These calculated values have been blurred a little, so none is exact

formula & space group & case & functional & remark & result \\
\hline
Al2O3 & C2/m & interstitial Mn diffusion, θ-phase, charge 0, unpaired electrons: 3 & approximate r2SCAN & - & migration barrier (along [0 1 0]) 0.23 eV \\
polar orthorhombic HfO2 & - & complex of a tantalum atom occupying a hafnium site and yttrium at a hafnium site & approximate HSE06 & some electrons of Ta_Hf–Y_Hf(-6) may be the host's own; Ta_Hf–Y_Hf(-6) may not be converged; some electrons of Ta_Hf(-5) may be the host's own; Ta_Hf(-5) may not be converged & binding energy of the -6 complex -0.4 eV \\
diamond cubic Si & - & one N atom in place of a host Si atom directly beside a single Au atom replacing Si & approximate HSE06 & - & binding energy (positive if they attract) (Fermi level at the conduction band's bottom) 1.25 eV \\
Hf0.5Zr0.5O2 in hafnia's polar orthorhombic form, with Hf and Zr in alternate (001) planes & - & N substituting for O next to Y replacing a Hf atom & approximate HSE06 & the host may rearrange around N_O–Y_Hf(+4); N_O–Y_Hf(+4) may not be converged & E(+4/+3) − E_VBM 1.1 eV \\
antiferrodistortive SrTiO3 & - & Mg_Ti substitution & approximate HSE06 & sensitive to the host's soft mode; the perfect host can distort, which the reference lacks; the host may rearrange around Mg_Ti(0) & transition level above valence band (0/-2) 1.03 eV \\
rhombohedral perovskite LaAlO3 & - & empty Al lattice site and F on the O sublattice on neighbouring sites & approximate HSE06 & the host may rearrange around F_O–v_Al(+1) & energy of the +1/-2 transition above the valence band top 1.49 eV \\
hafnon (HfSiO4) & - & Ti on Hf's site next to interstitial H & approximate HSE06 & - & neutral binding energy 2.49 eV \\
alpha-quartz SiO2 & P3221 & B_Si substitutional defect in the first coordination shell of Sn on the Si sublattice & approximate HSE06 & - & binding energy (attraction positive) for B_Si(0) + Sn_Si(0) → B_Si–Sn_Si(0) 0.46 eV \\
monoclinic ZrO2 & P21/c & C on O's site next to Ge on Zr's site & approximate HSE06 & - & binding energy for C_O(+2) + Ge_Zr(0) → C_O–Ge_Zr(+2) 3.09 eV \\
MgO & Fm-3m & Sc on the Mg site beside B on the Mg site & approximate HSE06 & - & pair binding energy (B_Mg(-1) + Sc_Mg(0) → B_Mg–Sc_Mg(-1)) 1.57 eV \\
fluorite CaF2 & - & complex of substitutional Na on the Ca sublattice and O substituting for F & approximate HSE06 & - & -1/-2 level relative to the VBM 4.83 eV \\
InGaZnO4 & P2/m & Ga_Zn-Mg_Zn pair, an ordered alloy & approximate HSE06 & - & defect-pair binding energy for Ga_Zn(+1) + Mg_Zn(0) → Ga_Zn–Mg_Zn(+1) -0.43 eV \\
zinc-blende InP & F-43m & C on P's site next to Se on P's site & approximate HSE06 & - & neutral complex dissociation energy 1.58 eV \\
2H-MoS2 & P63/mmc & titanium in place of one molybdenum atom & approximate HSE06 & - & energy of the -1/-2 transition above the valence band top 0.75 eV \\
SiC & - & diffusing S interstitials [+2], 3C & approximate r2SCAN & - & diffusion barrier (in all three dimensions) 2.31 eV \\
TaN & - & Ge_Ta + V_Ta complex, WC-type & approximate r2SCAN & - & migration enthalpy (within the (0 0 1) plane) 2.56 eV \\